Estimated by a model fitted to DFT

Ti₂AlN(0001) on a TiB(101) substrate by ML-estimated r²SCAN+rVV10 → interfacial work of separation 4.72 J m⁻²
rhombohedral Al₂O₃(0001) on a PbBr₂(001) substrate by ML-estimated r²SCAN+rVV10 → interfacial work of separation 0.89 J m⁻²
TmIn₃(100) on a TaTe₄(110) substrate by ML-estimated r²SCAN+rVV10 → interfacial work of separation 1.16 J m⁻²
Pmn21 Cu2HgSiSe4(010) on Pnma YCuS2(001) by ML-estimated r²SCAN+rVV10 → interfacial work of separation 0.46 J m⁻²